# Neural-network predictions for materials that may not exist (not calculations)

Calculations on OsMnEr (space group Pnma) with ML-DFT (r2SCAN) yield an unscreened plasma frequency of 2.29 eV.
With ML-DFT (r2SCAN), we obtain for NiFe₃Zr₂ (space group P6₃/mmc) an unscreened plasma frequency of 2.45 eV.
Calculations on PtCa₄PTe₂ (space group P2/m) with ML-r2SCAN+rVV10 yield an unscreened plasma frequency of 2.07 eV.
With ML-DFT (r2SCAN), we obtain for ordered AuIn₀.₅Ga₀.₅ (space group R3̄m) an unscreened plasma frequency of 8.40 eV.